Surrogate-model predictions for known or invented materials (not first-principles results)

ML-r2SCAN run on melt-quenched amorphous Fe–Hf–B (69 at.% Fe, 15 at.% Hf and 16 at.% B) (remark: a learned potential made the glass; the modulus is about 15% above a fully relaxed glass's) finished: modulus of elasticity in tension = 148 GPa
ML-r2SCAN+rVV10 run on bilayer Mg2Al2Te5 (remark: this method failed a lab check) finished: interlayer separation energy = 0.227 J/m²
ML-r2SCAN+rVV10 run on amorphous Ni50Ba39B11 oxide (remark: a learned potential made the glass) finished: modulus of elasticity in tension = 47.0 GPa
ML-r2SCAN+rVV10 run on Ag(111) on V2C(110) (ζ-Fe2N structure) (remark: this method failed a lab check) finished: work of separation (WoS) = 2.54 J/m²
ML-r2SCAN+rVV10 with HSE06 band edges run on cubic NaF(100) on a rhombohedral BaTiF6(11-20) substrate finished: band offset VBM(NaF) − VBM(BaTiF6) = 1.35 eV
ML-r2SCAN run on InO6SbZr (No. 3), (102) face finished: IP = 6.98 eV
ML-r2SCAN run on C11N7Sc3Th6Ti9 (No. 59), (101) face finished: surface energy per unit area = 1.68 J/m²
ML-HSE06 with spin–orbit coupling run on In0.5Ga0.5As0.9375Sb0.0625/In0.1875Al0.5Ga0.3125P0.1875Sb0.8125 heterostructure, (110) orientation, at the in-plane lattice constant of Ge (remark: this method failed a lab check) finished: band offset CBM(In0.1875Al0.5Ga0.3125P0.1875Sb0.8125) − CBM(In0.5Ga0.5As0.9375Sb0.0625) = 0.24 eV
ML-HSE06 run on O8Ru3Ta (No. 1) finished: estimated band gap = 0.84 eV
ML-r2SCAN+rVV10 with HSE06 band edges run on stannite-type Cu2CdGeTe4(001) on a rhombohedral RbSmO2(0001) substrate (remark: 4f levels left out) finished: band offset VBM(Cu2CdGeTe4) − VBM(RbSmO2) = 0.10 eV
ML-r2SCAN+U run on Ca8Cr3RuO16 (I422) finished: electron effective mass = 14.8 m_e
ML-r2SCAN+rVV10 with HSE06 band edges run on Fm-3m ThSe(100) on R-3c InF3(11-20), fit 3 (remark: this method failed a lab check) finished: E_c − E_F at the interface = -0.02 eV
ML-r2SCAN run on Ni2SbScSnZr (No. 160), (0001) face, from the bulk band edges finished: IP = 3.76 eV
ML-r2SCAN and r2SCAN+rVV10 run on In2Te3Mo3Se8 (I4/m) finished: optical dielectric constant = 12.3
ML-HSE06 run on IKO6Rh (No. 149) finished: optical dielectric constant = 3.76
ML-r2SCAN+rVV10 with HSE06 band edges run on Ag(111) on NaCl(001) finished: E_c − E_F at the interface = 2.92 eV
ML-r2SCAN+rVV10 run on Ag13CuP2Te5 (No. 147) finished: ΔE_f = 0.01 eV atom⁻¹
ML-r2SCAN run on Sn impurity in Au at T = 900 K finished: ΔG_seg (bulk → GB) = -0.31 eV
ML-HSE06 run on La3NbO7 (P-42m) finished: ΔE_f = -3.39 eV atom⁻¹
ML-RPBE run on Ba24Ni4Pd3Rh2 (No. 63), (101) face finished: E_ads(C) from RPBE = 2.78 eV
an ML model of a dielectric-dependent hybrid with spin–orbit coupling run on β-In0.25Ga1.75O3/β-Al0.25In0.25Ga1.5O3 on β-Al0.5In0.5GaO3(010) (remark: this method failed a lab check) finished: band offset VBM(β-In0.25Ga1.75O3) − VBM(β-Al0.25In0.25Ga1.5O3) = -0.06 eV
ML-r2SCAN+rVV10 run on zinc-blende BN(110) on top of orthorhombic KO(110) (remark: this method failed a lab check) finished: work of interfacial separation = 1.01 J/m²
ML-HSE06 run on CO4Si (No. 119) finished: optical dielectric constant = 2.23
ML-HSE06 run on RbAgSe2 (P4/mbm) finished: estimated band gap = 1.41 eV
ML-r2SCAN run on glassy In–Ge–S (24 at.% In, 57 at.% Ge and 19 at.% S) (remark: a learned potential made the glass) finished: static relative permittivity = 26.3
ML-HSE06 run on AgBaBiS3 (No. 11) finished: estimated band gap = 1.95 eV
ML-r2SCAN+rVV10 run on face-centered cubic Pd(111) on top of cubic SrS(100) (remark: this method failed a lab check) finished: work of interfacial separation = 1.36 J/m²
ML-PBEsol run on La2GaSi2 (C2/m) finished: bulk resistivity at room temperature = 73 uOhm cm
ML-HSE06 with spin–orbit coupling run on InxGa1−xP (x = 0.8125)/InP heterostructure, (001) orientation, at the in-plane lattice constant of GaSb (remark: this method failed a lab check) finished: band offset VBM(In0.8125Ga0.1875P) − VBM(InP) = 0.09 eV
ML-r2SCAN run on Ni4O15V6 (No. 15) (remark: without LO-TO splitting) finished: highest optical phonon frequency at Γ = 732 cm^-1
ML-r2SCAN+rVV10 run on R-3m AgInO2(01-12) on Cmcm TiSi2(010) (remark: this method failed a lab check) finished: work of interfacial separation = 2.36 J/m²
ML-r2SCAN run on Al2Pd5Zn (No. 139), neutral V_Pd, Pd-rich finished: defect formation enthalpy ΔH_f = 1.45 eV